Machine-learning estimates for known or invented materials (not first-principles results):

According to ML-r²SCAN, ScNa2IO6 (R-3, no. 148) has a static dielectric constant of 13.5.